At the ML-r²SCAN+rVV10 level, NiCu2Se2 (P-3m1) shows a permittivity at 633 nm (ε1) of 1.1.
According to ML-r2SCAN, SrTa2Ag3O6F3 (C2/m) has a distance to the next conduction band of 1.12 eV.
At the ML-r2SCAN level, Lu12TiO20 (I23) shows a universal anisotropy index of 0.266.
At the ML-r²SCAN+rVV10 with HSE06 band edges level, the monoclinic Cu2SiSe3(010)/cubic SrTiO3(110) heterojunction shows a conduction offset (film less substrate) of 0.96 eV.